{"formula": "Na3Bi2O6", "sg": "C2", "xc": "ML-r2SCAN and PBEsol+U", "electronic contribution to the dielectric constant": 5.10}
{"formula": "monoclinic Ba3Hg2Al2F16", "sg": "#4", "xc": "ML-hybrid DFT (HSE06)", "electronic contribution to the dielectric constant": 2.36}